# ML estimates (not calculations)

ML-r²SCAN run on ordered Mg0.2Zn0.8O [Imm2, No. 44] finished: hole effective mass mh* = 1.89 m_0
ML-r²SCAN run on HfPt9ZnZr [P-1, No. 2] finished: predicted band gap Eg = 0.00 eV
ML-r2SCAN+rVV10 run on monolayer BiOBr on NiTe2 finished: unrelaxed separation energy per unit area = 0.24 J/m²
ML-r2SCAN+rVV10 run on double-layer CuSr(OH) (remark: this method failed a lab check) finished: work of separation = 0.418 J/m²
ML-r2SCAN+U run on BaBi3Fe3MgO24P6 [P2_1, No. 4] finished: electron effective mass = 20.8 m_0
ML-r²SCAN run on Mn3Pd6Bi [C2/m] finished: shear modulus = 43.6 GPa
ML-r²SCAN run on iridium [Fm-3m, No. 225], single palladium impurity atom finished: solution enthalpy referenced to the pure solute element = 0.63 eV
ML-r2SCAN on a learned potential's paths run on CaO6SbTa [Pna2_1, No. 33], oxygen vacancy hopping, ion charge: -2, path: the easiest finished: migration barrier = 1.08 eV
ML-r2SCAN with HSE06's shift run on amorphous Si0.86B0.07Zr0.07O1.579N0.257 (remark: a learned potential made the glass; this method failed a lab check) finished: predicted Eg (Tauc) = 5.13 eV
ML-r²SCAN run on I3NNbO14Pt2Y [Cm, No. 8] finished: shear modulus = 33.3 GPa
ML-r²SCAN run on (0001) O12Pb2Sr4Te surface [R-3, No. 148] finished: IP = 5.12 eV
ML-r2SCAN+rVV10 run on LaS3Sc [Cmcm, No. 63], T/K = 300 finished: isotopically pure lattice thermal conductivity = 3.2 W/m·K
ML-HSE06 + spin-orbit coupling run on AlAs/CdSTe (Te content 68.75%) heterojunction on a (001) ZnTe substrate (remark: this method failed a lab check) finished: conduction band discontinuity ΔEc (positive if higher in CdS0.3125Te0.6875) = -0.33 eV
ML-r²SCAN run on MnFeRhGe [Pmn21], (210) surface finished: E_vac − EF = 4.42 eV
ML-HSE06 run on Tl2PuTa3O12 [R-3m] finished: predicted band gap Eg = 2.49 eV
ML-r²SCAN run on Pd2S19Ta27Zn6 [P-62m, No. 189] finished: bulk modulus = 136 GPa
ML-r2SCAN+rVV10 run on amorphous Hf0.36Al0.32Ga0.32O0.721N0.639 (remark: a learned potential made the glass) finished: formation energy E_f = -2.15 eV/atom
ML-r²SCAN run on amorphous Te48Si33Co19 (remark: a learned potential made the glass; the modulus is about 15% above a fully relaxed glass's) finished: E-modulus = 34.1 GPa
ML-r²SCAN run on crystalline BiTiN2/a-ZrO2 gate stack (remark: a learned potential made the glass) finished: unrelaxed interfacial separation energy per unit area = 1.51 J/m²
ML-r2SCAN+rVV10 run on single-layer BiOBr contacted by Sn(100) finished: unrelaxed separation energy per unit area = 0.28 J/m²
ML-r2SCAN+rVV10 run on single-layer GaSe contacted by NbC(100) finished: unrelaxed separation energy per unit area = 0.57 J/m²
ML-r2SCAN+rVV10 run on monolayer SnSe on ZrTe2 finished: unrelaxed separation energy per unit area = 0.34 J/m²
ML-r²SCAN run on RbReO4 [I41/a] finished: hole effective mass mh* = 10.7 m_0
ML-r²SCAN run on Rh on amorphous Al2O3 with 2 O/nm² between them (remark: a learned potential made the glass; this method failed a lab check) finished: Φm,eff = 5.27 eV
ML-r²SCAN run on Cs2PbSi [Pmma, No. 51] finished: bulk modulus = 11.1 GPa
an ML model of a dielectric-dependent hybrid + spin-orbit coupling run on Ba0.5Pb0.5Hf0.5Ti0.5O3/LaAl0.25Sc0.75O3 heterojunction on a (001) SrZr0.5Hf0.5O3 substrate (remark: this method failed a lab check) finished: valence band discontinuity ΔEv (positive if higher in Ba0.5Pb0.5Hf0.5Ti0.5O3) = 0.49 eV
ML-r2SCAN+rVV10 run on B3PS3 [C222_1, No. 20], Va_B[0], under boron-rich conditions finished: defect formation enthalpy ΔHf = 2.54 eV
ML-r²SCAN run on LiMgLaP2 [I-4] finished: shear modulus = 41.6 GPa
an ML model of the study of a defect (r2SCAN, against HSE06's band edges) run on ordered Sn0.1Ge0.9 [I-4m2, No. 119], In_Ge (remark: further charges may be stable) finished: defect formation enthalpy at mid-gap EF under the growth conditions most favourable to the defect = 0.43 eV
ML-HSE06 run on amorphous Al45Si31Y24 oxide (remark: a learned potential made the glass) finished: predicted band gap (tail states included) = 5.58 eV
ML-RPBE run on (001) ordered MnGa0.25Al0.75 surface [Pmmm, No. 47] finished: C adsorption energy (RPBE) = 1.99 eV
ML-r²SCAN run on Cr2Ta5N8 [P2/c], (010) surface finished: E_vac − EF = 3.82 eV